| Crystal | Space group | Case | Functional | Remark | Result |
|---|---|---|---|---|---|
| Al3La2Ge(011) surface | Pmc21 | - | ML-RPBE | - | adsorption energy of N by RPBE -1.43 eV |
| Ti2Al5Ga14Ru8 | Cmmm | - | ML-r2SCAN meta-GGA | - | plasma frequency 2.39 eV |
| SiTe2 | Pna21 | Si(Te) | ML-HSE06 hybrid DFT | further charges may be stable | transition level above valence band (0/-1) 0.99 eV |
| tetragonal YSi2(001)/AgSbF6(110) stack | - | - | ML-r2SCAN+rVV10 with HSE06 band edges | this method failed a lab check | electron barrier 0.56 eV |
| CuBO2 | I-42d | H(i) | ML-DD-RSH-CAM | further charges may be stable | transition level above valence band (0/-1) 3.59 eV |
| Ga0.4375In0.5625As/In0.0625Al0.875Ga0.0625As heterojunction grown on In0.15Ga0.85As(001) | - | - | ML-HSE06 + spin-orbit coupling | this method failed a lab check | hole barrier from the first layer into the second 0.61 eV |
| Rb2FeF5 | Pnma | (210) surface, from the bulk band edges | ML-r2SCAN+U | - | ionization energy 7.34 eV |
| monolayer Bi2Te3 on Zn(0001) | - | - | ML-r2SCAN+rVV10 | - | unrelaxed work of separation 0.45 J/m² |
| a-Ga–As–Te–Se (9 at.% Ga, 25 at.% As, 25 at.% Te and 41 at.% Se) | - | - | ML-r2SCAN meta-GGA | a learned potential made the glass | static dielectric constant 17.4 |
| C9H8F7NSi | C222 | - | ML-r2SCAN+rVV10 | - | formation energy -0.97 eV per atom |
| ScNdO3 | Pnma | vacancy-mediated neodymium self-diffusion, ion charge: 3, path: the easiest | ML-r2SCAN on a learned potential's paths | - | migration barrier 3.63 eV |
| In6Pt4Sr | I-42m | - | ML-r2SCAN meta-GGA | - | shear modulus 44.3 GPa |
| RaSnS2 | P4/mmm | - | ML-r2SCAN+rVV10 | - | electron effective mass 0.181 electron masses |
| C4H8O2S2 | P21/c | (10-1) surface | ML-r2SCAN+rVV10 | - | surface energy 0.14 J/m² |
| ZrIr3(100)/BaO(100) stack | - | - | ML-r2SCAN+rVV10 with HSE06 band edges | this method failed a lab check | electron barrier 0.29 eV |
| Ta2CH2(0001) surface | P-3m1 | - | ML-r2SCAN+D4 | - | work function 4.06 eV |